{"formula": "TlDySe2", "sg": "R-3m", "case": "(01-18) surface, from the bulk band edges", "xc": "ML-HSE06", "remark": "4f levels left out", "CBM depth below vacuum [eV]": 2.86}
{"formula": "tetragonal Al10 Hf5 Sc1 Zn12", "sg": "I4/mmm", "xc": "ML-r2SCAN", "universal anisotropy": 0.146}